Estimates for ideal, clean interfaces

At the estimated r²SCAN+rVV10 level, a film of Mo₂C(101) on BaS₃(100) (remark: this method failed a lab check: work of separation) shows an ideal work of separation of 2.49 J/m2.
At the estimated r²SCAN+rVV10 level, a film of TaRu(110) on ZnTe(100) (remark: this method failed a lab check: work of separation) shows an ideal work of separation of 1.67 J/m2.
According to estimated r²SCAN+rVV10, a film of TaRu(101) on VTc(111) has an ideal work of separation of 4.62 J/m2.
According to estimated r²SCAN+rVV10, a film of MoN(101̄0) on Fe₃Si(110) has an ideal work of separation of 3.83 J/m2.